Surrogate-model predictions for known or invented materials:

| compound | space group | case | functional | remark | result |
|---|---|---|---|---|---|
| SrAl2Ge3O10 | P-1 | Al_Sr defect | ML-DD-RSH-CAM | further charges may be stable | E(+1/0) - E_VBM 5.4 eV |
| InGaO3 | P63/mmc | Y on In's site | ML-r²SCAN with HSE06 band edges | further charges may be stable | E(0/−1) - E_VBM 4.1 eV |
| Mg4Ta2WO12 | P42/mcm | - | ML-r²SCAN | - | m_e* 1.7 m₀ |
| Cs6Ti3MnPt2Se12 | P-1 | Hg_Mn defect | an ML model of the study of a defect (r²SCAN+rVV10, against HSE06's band edges) | further charges may be stable | mid-gap defect formation energy in the most favourable chemical-potential limit 0.3 eV |
| amorphous indium-germanium-selenium (16 at.% In, 22 at.% Ge and 62 at.% Se) | - | - | ML-r²SCAN+rVV10 | a learned potential made the glass | tensile modulus 24 GPa |
| monolayer antimonene on CoSi2(110) | - | - | ML-r²SCAN+rVV10 | - | unrelaxed W_sep 1.4 J m-2 |
| TbBS3 | Pna21 | Zr_Tb defect | ML-r²SCAN with HSE06 band edges | further charges may be stable; 4f levels left out | E(0/−1) - E_VBM 2.9 eV |
| V3S4 | C2/m | - | ML-HSE | - | estimated band gap 0.9 eV |
| Zn2SnSiP4 | P21 | V_Si defect | ML-r²SCAN with HSE06 band edges | further charges may be stable | E(+1/0) - E_VBM 0.3 eV |
| ScZn8Al4 | P-31m | - | ML-r²SCAN | - | unscreened plasma frequency 5.3 eV |
| CaSr2F8 | Cm | - | ML-r²SCAN | - | hole mass 8 m₀ |
| BeCu on F-terminated diamond(001) | - | - | ML-r²SCAN | - | interfacial energy -2.6 J m-2 |
| YScAl2C2O2 | R-3m | - | ML-r²SCAN | without LO-TO splitting | ω_max(Γ) 763 1/cm |
| Ru3Ir | Pmmn | - | ML-r²SCAN | - | unscreened plasma frequency 7.7 eV |
| Ga2SnNiS6 | Fdd2 | - | ML-r²SCAN+rVV10 | - | m_e* 4 m₀ |
| Sr2BiIrO8 | Cmmm | - | ML-r²SCAN | - | m_e* 3 m₀ |
| ErNd3O6(110) | Cmc21 | - | ML-r²SCAN | 4f levels left out | VBM depth below vacuum 5.0 eV |
| CsSrTaO4 | Pnma | - | ML-r²SCAN | without LO-TO splitting | ω_max(Γ) 875 1/cm |
| Mn5Si14B31 | C2/m | - | ML-r²SCAN, quasi-harmonic to first order | - | α_V/3 at 300 K (r2SCAN) 5 ×10⁻⁶ K⁻¹ |
| NiB/AlGaN2(000-1) contact | - | - | ML-r²SCAN | - | interfacial energy 1.5 J m-2 |
| amorphous As78Y22 oxynitride with 5% N | - | - | ML-r²SCAN | a learned potential made the glass | estimated electronic gap counting tail states 3.2 eV |
| Ag3V3O8 | Cmcm | neutral O vacancy, O-rich | ML-r²SCAN | - | defect formation enthalpy ΔH_f 3.4 eV |
| Mg4Mo2O9 | C2/c | - | ML-HSE | without LO-TO splitting | ω_max(Γ) 824 1/cm |
| β-(Al0.375Ga0.625)2O3/β-(Al0.75In0.25)2O3 interface on a (001) β-Al0.75In0.5Ga0.75O3 substrate | - | - | an ML model of a dielectric-dependent hybrid with spin–orbit coupling | this method failed a lab check | band offset VBM(β-Al0.75Ga1.25O3) − VBM(β-Al1.5In0.5O3) 0.3 eV |